Estimated by a model fitted to DFT

{"formula": "cubic HoTe(100)/cubic LaRh₂(100) stack", "xc": "surrogate r2SCAN+rVV10", "separation work [J/m²]": 2.1}
{"formula": "cubic LaPt₂(110)/hexagonal Cd(0001) stack", "xc": "surrogate r2SCAN+rVV10", "separation work [J/m²]": 2.07}
{"formula": "hexagonal Mg(0001)/cubic Pd₃Sn(100) stack", "xc": "surrogate r2SCAN+rVV10", "separation work [J/m²]": 3.45}
{"formula": "Mg(0001) coating on Al₂SiO₅(001)", "xc": "surrogate r2SCAN+rVV10", "remark": "this method failed a lab check: a work of adhesion's change between two substrates", "ideal work of separation (W_sep) [J/m²]": 0.77}
{"formula": "orthorhombic TlAgTe(101)/tetragonal SnO₂(101) stack", "xc": "surrogate r2SCAN+rVV10", "separation work [J/m²]": 0.9}
{"formula": "hexagonal Hf₅Si₃(0001)/orthorhombic FeAs₂(010) stack", "xc": "surrogate r2SCAN+rVV10", "remark": "this method failed a lab check: work of separation", "separation work [J/m²]": 3.14}
{"formula": "tetragonal ZrAl₃(001)/cubic Cu₃TaSe₄(100) stack", "xc": "surrogate r2SCAN+rVV10", "remark": "this method failed a lab check: work of separation", "separation work [J/m²]": 1.31}
{"formula": "orthorhombic CoGe₂(111)/cubic SrPd₂(100) stack", "xc": "surrogate r2SCAN+rVV10", "separation work [J/m²]": 2.48}
{"formula": "cubic YIr₂(111)/rhombohedral CaSnO₃(0001) stack", "xc": "surrogate r2SCAN+rVV10", "remark": "this method failed a lab check: work of separation", "separation work [J/m²]": 2.2}
{"formula": "cubic BaS(100)/orthorhombic RbO(001) stack", "xc": "surrogate r2SCAN+rVV10", "separation work [J/m²]": 0.19}
{"formula": "hexagonal MgTe(11-20)/orthorhombic ZnSb(100) stack", "xc": "surrogate r2SCAN+rVV10", "separation work [J/m²]": 0.43}
{"formula": "P42/mmc PtS(110) on R-3 CaPdF6(11-20)", "xc": "surrogate r2SCAN+rVV10", "separation work [J/m²]": 0.91}
{"formula": "orthorhombic SrSnO₃(010)/cubic ZnCr₂O₄(100) stack", "xc": "surrogate r2SCAN+rVV10", "separation work [J/m²]": 2.38}
{"formula": "P-4m2 InGaSb2(100) [zincblende (110)] on R-3 MgPSe3(0001)", "xc": "surrogate r2SCAN+rVV10", "separation work [J/m²]": 0.22}
{"formula": "monoclinic Pt₆Si₅(001)/cubic Nb₃Au(111) stack", "xc": "surrogate r2SCAN+rVV10", "separation work [J/m²]": 4.76}
{"formula": "Pm-3m YZn(100) on P42/mnm IrO2(110)", "xc": "surrogate r2SCAN+rVV10", "separation work [J/m²]": 5.66}